Estimates for ideal, clean interfaces

Within surrogate r²SCAN+rVV10, Pnma Sn$_2$S$_3$(001) covered by I4/mcm Ir$_3$Si(001) (remark: this method failed a lab check: work of separation) is found to have an ideal work of separation of 1.93 J m⁻². Tl(0001) deposited on B-type pentoxide-structured Ta$_2$O$_5$(110) was studied in surrogate r²SCAN+rVV10 (remark: this method failed a lab check: a work of adhesion's change between two substrates), where its ideal work of separation equals 0.67 J m⁻².